Surrogate-model predictions

estimated HSE06 run on aluminum nitride, As_Al-Te_N finished: E_b ((As_Al–Te_N)³⁻ formed from As_Al²⁻ + Te_N¹⁻, isolated defects minus complex) = 2.3 eV
ML-estimated HSE06 run on monoclinic gallium(III) oxide, S_O-Y_Ga finished: E_b ((S_O–Y_Ga)⁴⁺ formed from S_O⁴⁺ + Y_Ga⁰, isolated defects minus complex) = 0.05 eV
ML-predicted HSE06 run on ordered Hf₀.₅Zr₀.₅O₂ [No. 7], Na_Zr-Sc_Hf, atomically ordered alloy finished: E_b (Fermi level at the host's own trapped hole's level, isolated defects minus complex) = 0.71 eV
estimated HSE06 run on baddeleyite (zirconium dioxide), Ge_Zr-Na_Zr finished: E_b (E_F at the CBM, isolated defects minus complex) = -0.71 eV
ML-predicted HSE06 run on indium phosphide, O_P-Mnᵢ finished: E_b ((O_P–Mnᵢ)⁰ formed from O_P⁰ + Mnᵢ⁰, isolated defects minus complex) = 0.75 eV
surrogate HSE06 run on zinc telluride, F_Te-V_Zn finished: E_b ((F_Te–V_Zn)¹⁺ formed from F_Te¹⁺ + V_Zn⁰, isolated defects minus complex) = 0.79 eV
surrogate HSE06 run on zincblende Si₀.₅Ge₀.₅, B_Si-Liᵢ, atomically ordered alloy finished: E_b (E_F at the VBM, isolated defects minus complex) = 0.36 eV
estimated HSE06 run on sapphire (aluminum oxide), La_Al-Mnᵢ finished: E_b ((La_Al–Mnᵢ)⁰ formed from La_Al⁰ + Mnᵢ⁰, isolated defects minus complex) = 0.3 eV
ML-HSE06 run on 3C-silicon carbide [No. 216], La_Si-V_Si finished: E_b ((La_Si–V_Si)⁰ formed from La_Si⁰ + V_Si⁰, isolated defects minus complex) = 2 eV
ML-predicted HSE06 run on ceria (cerium dioxide), Ga_Ce-Mg_Ce finished: E_b ((Ga_Ce–Mg_Ce)¹⁺ formed from Ga_Ce⁰ + Mg_Ce¹⁺, isolated defects minus complex) = 1 eV
surrogate HSE06 run on zinc-blende GaAs [F-43m], Na on Ga's site next to Zn on Ga's site finished: E_b ((Na_Ga–Zn_Ga)³⁻ formed from Na_Ga²⁻ + Zn_Ga¹⁻, isolated defects minus complex) = -0.59 eV
ML-estimated HSE06 run on quartz-type germania, Cu_Ge-Na_Ge finished: E_b ((Cu_Ge–Na_Ge)⁴⁻ formed from Cu_Ge¹⁻ + Na_Ge³⁻, isolated defects minus complex) = -0.85 eV
ML-estimated HSE06 run on m-hafnia, Hf_O-Lu_Hf finished: E_b (E_F at midgap, isolated defects minus complex) = 1.39 eV
ML-HSE06 run on carbon [No. 227], B at a substitutional site complexed with vanadium at a substitutional site finished: E_b ((B_C–vanadium_C)⁰ formed from B_C¹⁻ + vanadium_C¹⁺, isolated defects minus complex) = 1.29 eV
estimated HSE06 run on molybdenite (molybdenum disulphide) [No. 194], Re_Mo-Te_S finished: E_b (neutral pair from neutral constituents, isolated defects minus complex) = 0 eV
surrogate HSE06 run on zinc-blende AlAs [F-43m], Mo on Al's site next to interstitial vanadium (V, which isn't a vacancy) finished: E_b ((Mo_Al–vanadiumᵢ)³⁺ formed from Mo_Al¹⁺ + vanadiumᵢ²⁺, isolated defects minus complex) = -0.43 eV
estimated HSE06 run on diamond cubic Si [Fd-3m], Sc on Si's site next to interstitial N finished: E_b ((Sc_Si–Nᵢ)¹⁻ formed from Sc_Si¹⁻ + Nᵢ⁰, isolated defects minus complex) = 0.84 eV
ML-estimated HSE06 run on h-BN [P63/mmc], Cd on B's site next to interstitial vanadium (V, which isn't a vacancy) finished: E_b ((Cd_B–vanadiumᵢ)¹⁻ formed from Cd_B¹⁻ + vanadiumᵢ⁰, isolated defects minus complex) = 1.25 eV
ML-predicted HSE06 run on cubic Sc2O3 [Ia-3], Te on O's site next to interstitial H finished: E_b (E_F at the CBM, isolated defects minus complex) = 0.17 eV
estimated HSE06 run on α-tin monoxide [No. 129], V_Sn-Crᵢ finished: E_b ((V_Sn–Crᵢ)¹⁺ formed from V_Sn²⁻ + Crᵢ³⁺, isolated defects minus complex) = 3.13 eV
surrogate HSE06 run on cadmium telluride, Ag_Cd-V_Cd finished: E_b (E_F at the CBM, isolated defects minus complex) = -0.54 eV
ML-estimated HSE06 run on bixbyite In2O3 [Ia-3], Y on In's site next to interstitial Cu finished: E_b (neutral pair from neutral constituents, isolated defects minus complex) = 0.15 eV
surrogate HSE06 run on wurtzite ZnO [P63mc], vacancy of O next to interstitial Li finished: E_b (E_F at midgap, isolated defects minus complex) = -0.63 eV
ML-estimated HSE06 run on α-quartz silica [No. 154], Fe_Si-N_O finished: E_b ((Fe_Si–N_O)⁰ formed from Fe_Si⁰ + N_O⁰, isolated defects minus complex) = 1.44 eV
estimated HSE06 run on gallium nitride, Ag_Ga-Ge_Ga finished: E_b (E_F at the CBM, isolated defects minus complex) = 0.98 eV
ML-HSE06 run on calcium fluoride [No. 225], Si_Ca-Oᵢ finished: E_b (E_F at the CBM, isolated defects minus complex) = -0.42 eV
estimated HSE06 run on beta-silicon nitride, Ga_Si-Sr_Si finished: E_b ((Ga_Si–Sr_Si)²⁻ formed from Ga_Si¹⁻ + Sr_Si¹⁻, isolated defects minus complex) = -0.31 eV
ML-predicted HSE06 run on rutile tin dioxide [No. 136], Al_Sn-Ca_Sn finished: E_b ((Al_Sn–Ca_Sn)⁰ formed from Al_Sn⁰ + Ca_Sn⁰, isolated defects minus complex) = 1.18 eV
surrogate HSE06 run on gallium phosphide, Ta_Ga-Feᵢ finished: E_b ((Ta_Ga–Feᵢ)¹⁻ formed from Ta_Ga¹⁻ + Feᵢ⁰, isolated defects minus complex) = 0.55 eV
ML-HSE06 run on zirconium silicate [No. 141], Al_Si-Fe_Si finished: E_b ((Al_Si–Fe_Si)¹⁺ formed from Al_Si⁰ + Fe_Si¹⁺, isolated defects minus complex) = 0.4 eV
surrogate HSE06 run on germanium, Ga_Ge-Sb_Ge finished: E_b (E_F at the VBM, isolated defects minus complex) = 0.44 eV
ML-estimated HSE06 run on alpha-beryllium oxide, Mg_Be-Y_Be finished: E_b ((Mg_Be–Y_Be)²⁺ formed from Mg_Be¹⁺ + Y_Be¹⁺, isolated defects minus complex) = -0.1 eV